Surrogate-model predictions

ML-estimated r²SCAN+rVV10 predicts that the cubic YH2(111)/cubic CoSi(100) interface has a W_sep of 2.44 J m⁻².
ML-estimated r²SCAN+rVV10 predicts that the FeB-structured TiB(101)/Ca(001) interface (remark: this method has passed no lab check, and failed one on pairs that react) has a W_sep of 2.23 J m⁻².
ML-estimated r²SCAN+rVV10 gives the caesium chloride-structured RuSi(110)/Sc(0001) interface (remark: this method has passed no lab check, and failed one on pairs that react) a W_sep of 3.64 J m⁻².
ML-estimated r²SCAN+rVV10 predicts that the orthorhombic NiSb2(110)/hexagonal WC(10-11) interface has a W_sep of 3.06 J m⁻².
ML-estimated r²SCAN+rVV10 gives the cubic V3Sn(100)/cubic Rb2Se(111) interface (remark: this method failed a lab check: work of separation) a W_sep of 0.75 J m⁻².
ML-estimated r²SCAN+rVV10 predicts that Pm-3m HoTl(111) on Fm-3m NaI(110) (remark: this method failed a lab check: work of separation) has a W_sep of 0.57 J m⁻².
ML-estimated r²SCAN+rVV10 gives the monoclinic ZrTe3(001)/tetragonal HfH2(112) interface a W_sep of 1.36 J m⁻².
ML-estimated r²SCAN+rVV10 predicts that the hexagonal Y5Si3(10-10)/cubic TmAu(110) interface has a W_sep of 2.45 J m⁻².
ML-estimated r²SCAN+rVV10 predicts that the TaN(11−20) (ε-TaN type)/Rh(111) interface (remark: this method has passed no lab check, and failed one on pairs that react) has a W_sep of 2.95 J m⁻².
ML-estimated r²SCAN+rVV10 gives the cubic SrS(100)/orthorhombic Sr3P4(100) interface a W_sep of 0.46 J m⁻².
ML-estimated r²SCAN+rVV10 predicts that the cubic Ca(110)/orthorhombic CaZrO3(001) interface (remark: this method failed a lab check: work of separation) has a W_sep of 1.08 J m⁻².
ML-estimated r²SCAN+rVV10 gives the tetragonal Ti5Se4(110)/tetragonal SnO(001) interface (remark: this method failed a lab check: work of separation) a W_sep of 0.44 J m⁻².
ML-estimated r²SCAN+rVV10 gives P-3m1 PtTe2(0001) on R-3c AlF3(01-12) (remark: this method failed a lab check: work of separation) a W_sep of 0.21 J m⁻².
ML-estimated r²SCAN+rVV10 predicts that P42/n Zr3Si(100) on P63/mmc Mg(0001) has a W_sep of 2.06 J m⁻².
ML-estimated r²SCAN+rVV10 gives the cubic FeNi3(111)/hexagonal LaCu2(0001) interface a W_sep of 3.46 J m⁻².
ML-estimated r²SCAN+rVV10 gives Y(0001) on VC(001) (rock salt structure) (remark: this method has passed no lab check, and failed one on pairs that react) a W_sep of 2.86 J m⁻².
ML-estimated r²SCAN+rVV10 gives the cubic YRh2(111)/cubic Si(100) interface (remark: this method failed a lab check: work of separation) a W_sep of 3.92 J m⁻².
ML-estimated r²SCAN+rVV10 gives Fd-3m SrPd2(100) on Fd-3m ZrW2(100) a W_sep of 4.18 J m⁻².
ML-estimated r²SCAN+rVV10 predicts that Fm-3m Cs2TeCl6(100) on F-43m BN(100) has a W_sep of 0.33 J m⁻².
ML-estimated r²SCAN+rVV10 gives the orthorhombic YScO3(100)/orthorhombic CdP2(100) interface a W_sep of 0.91 J m⁻².
ML-estimated r²SCAN+rVV10 gives the tetragonal TmOI(001)/orthorhombic Ba2PdF6(100) interface a W_sep of 0.17 J m⁻².
ML-estimated r²SCAN+rVV10 gives the monoclinic AlNbO4(110)/cubic ZnS(110) interface a W_sep of 0.67 J m⁻².
ML-estimated r²SCAN+rVV10 predicts that Ni(001) on SrHfO3(001) (orthorhombic perovskite structure) (remark: this method failed a lab check: a work of adhesion's change between two substrates) has a W_sep of 1.78 J m⁻².
ML-estimated r²SCAN+rVV10 predicts that the hexagonal Tl(10-11)/tetragonal TeO2(101) interface (remark: this method failed a lab check: work of separation) has a W_sep of 0.59 J m⁻².